Output of a DFT surrogate for real and hypothetical materials.

We ran ML-r2SCAN+rVV10 with HSE06 band edges on single-layer Bi2Te3 contacted by Ag(100) (remark: this method failed a lab check) and found that its electron Schottky barrier is -0.81 eV. When hexagonal Mg3AsO4I in No. 186 is calculated with ML-r2SCAN and r2SCAN+rVV10, the ion-clamped dielectric constant is 3.53. When ferroelectric tin hexathiohypodiphosphate(010) surface (from the bulk band edges) is calculated with ML-HSE06, the IP is 6.38 eV. When orthorhombic intermetallic TaMoLa2(010) surface in No. 38 is calculated with an ML model of the study of adsorption in HSE06+D4 (starting from r2SCAN's structures), the CO adsorption energy (HSE06+D4) is -2.96 eV. When the interface of AlxGa1−xAs (x = 0.125) with InxAl1−xAs (x = 0.5) on a (001) Si0.90625Ge0.09375 substrate is calculated with ML-HSE06 + spin-orbit coupling (remark: this method failed a lab check), the conduction band step from Al0.125Ga0.875As to In0.5Al0.5As is -0.11 eV. When the (10-1) face of monoclinic ZnTi2O6 (zinc titanium oxide) in No. 12 is calculated with ML-r²SCAN, the IP is 6.76 eV. We ran ML-r2SCAN+rVV10, without spin-orbit coupling, averaged at 300 K, over all directions on SiTeW3Se2S5 in P2 and found that its direction-averaged hole mass is 0.85 m_e. We ran ML-r²SCAN on v_{Ga} (q = 0) in orthorhombic intermetallic MgIrGa in No. 24 (Ga-rich limit) and found that its formation enthalpy is 2.06 eV. When amorphous Zr18Se47Te35 is calculated with ML-r2SCAN with HSE06's shift (remark: a learned potential made the glass; this method failed a lab check), the estimated E_Tauc is 0.99 eV. When tetragonal Ta3PdC2 (tantalum palladium carbide) in No. 99 is calculated with ML-r²SCAN, the estimated band gap E_g is 0.00 eV. When tetragonal intermetallic FeAgAl in No. 129 is calculated with ML-r²SCAN, the plasma frequency ω_p is 5.59 eV. We ran ML-HSE06 on Hf3Ge2SiO12 in C2/c and found that its estimated band gap E_g is 6.37 eV. We ran ML-r2SCAN+rVV10 on (Nb2O5)0.87(Bi2O3)0.13 glass (remark: a learned potential made the glass) and found that its mass density (ρ) is 4.72 g/cm³. When single-layer PdSe2 contacted by Ag(100) is calculated with ML-r2SCAN+rVV10, the energy per unit area to separate the interface into unrelaxed slabs is 1.00 J/m². When Al_{Si} in orthorhombic GaAlSiO4 in No. 33 is calculated with ML-r2SCAN with HSE06 band edges (remark: further charges may be stable), the trap level E_t − E_v (−/0) is 1.38 eV. When tetragonal Nb3O2 (niobium oxide) in No. 139 is calculated with ML-r²SCAN, the ρ(300 K) is 25.7 micro-ohm cm. When half-Heusler RhMnSb is calculated with ML-r²SCAN (remark: without LO-TO splitting), the highest Γ-point phonon frequency is 205 cm-1. We ran ML-r²SCAN on amorphous Si59Y21Pr20 oxynitride with 38% N (remark: a learned potential made the glass) and found that its energy of formation (E_form) is -2.51 eV/atom. We ran ML-r²SCAN on the (10-2) surface of Mg3ZnIn in P2 and found that its E_vac − E_F is 3.82 eV. We ran ML-HSE06 on triclinic BiHg2I2 (bismuth mercury iodide) in No. 2 and found that its estimated band gap E_g is 1.42 eV. We ran ML-HSE06 + spin-orbit coupling on the interface of ZnO with In0.375Al0.5Ga0.125N on a (0001) GaN substrate (remark: this method failed a lab check) and found that its conduction band step from ZnO to In0.375Al0.5Ga0.125N is -0.13 eV. We ran ML-r2SCAN+rVV10 on the (10-13) surface of Th2CGe in P63/mmc and found that its E_vac − E_F is 3.07 eV. When La9Ge5RhI2 in P-3m1 is calculated with ML-r2SCAN+D4, the estimated band gap E_g is 0.00 eV. We ran an ML model of a dielectric-dependent hybrid + spin-orbit coupling on the interface of KxNa1−xTaO3 (x = 0.5) with LaAlxSc1−xO3 (x = 0.5) on a (001) AgNbO3 substrate (remark: this method failed a lab check) and found that its valence band step from LaAl0.5Sc0.5O3 to K0.5Na0.5TaO3 is -0.16 eV.